# Machine-learning estimates (not first-principles results)

Within ML-DFT-r2SCAN, the HfO<sub>2</sub>/crystalline Ga<sub>3</sub>Ta interface (remark: a learned potential made the glass; this method failed a lab check) is found to have an effective workfunction Φ<sub>eff</sub> of 4.0 eV.
monoclinic Cs<sub>3</sub>La<sub>2</sub>AcSe<sub>6</sub> [C2/m] was studied in ML-r2SCAN+rVV10, where its m<sub>h</sub> equals 1.3 mₑ.
Within ML-DFT-HSE06, orthorhombic GeOF<sub>2</sub> [Pca2<sub>1</sub>] is found to have an estimated band gap of 6.2 eV.
Phosphorus on the sulfur site in rhombohedral SnS<sub>2</sub> [R-3m] was studied in ML-DFT-HSE06 (remark: further charges may be stable), where its E(+1/0) - E<sub>VBM</sub> equals 1.1 eV.
trigonal ScCu<sub>3</sub>Al<sub>8</sub> [P3m1] was studied in ML-DFT-r2SCAN, where its modulus of rigidity equals 61 GPa.
BaSb<sub>2</sub>O<sub>6</sub>(10-11)/InTaO<sub>4</sub>(010) was studied in ML-r2SCAN+rVV10 (remark: this method failed a lab check), where its W<sub>sep</sub> equals 1.2 J m⁻².
Within ML-r2SCAN+rVV10, trigonal BaCe<sub>2</sub>Zn<sub>3</sub>Co<sub>4</sub>S<sub>11</sub> [P3] is found to have a direction-averaged coefficient of linear thermal expansion (CLTE) at 300 K of 9 ×10⁻⁶ K⁻¹.
Within ML-r2SCAN+rVV10, orthorhombic La<sub>2</sub>BiCuTe<sub>5</sub> [Cmc2<sub>1</sub>] is found to have a m<sub>h</sub> of 0.6 mₑ.
Within ML-DFT-r2SCAN, CaSc2Ga [Cmcm] is found to have a B<sub>0</sub> of 46 GPa.
Within ML-DFT-HSE06, K2OsO4 [P-1] is found to have an estimated band gap of 2.5 eV.
rhombohedral InGa(BO<sub>3</sub>)<sub>2</sub> [R-3] was studied in ML-DFT-HSE06, where its estimated band gap equals 5.5 eV.
Within ML-r2SCAN+rVV10, a-Ag<sub>10</sub>As<sub>33</sub>S<sub>57</sub> (remark: a learned potential made the glass) is found to have a formation energy E<sub>f</sub> of 0.0 eV atom⁻¹.
Within ML-r2SCAN+rVV10, SrB15 [P-1] is found to have an estimated band gap of 0.0 eV.
Within ML-DFT-r2SCAN, Ca in dilute solid solution in body-centered cubic Ta is found to have an enthalpy of solution from the pure element of 3.0 eV.
hexagonal CsCuBaF<sub>5</sub> [P-6] was studied in ML-r2SCAN+U, where its m<sub>h</sub> equals 16 mₑ.
Within ML-r2SCAN+U, orthorhombic LiMnSbO<sub>4</sub> [Pnma] (remark: without LO-TO splitting) is found to have a highest-frequency Γ mode without LO–TO splitting of 770 cm⁻¹.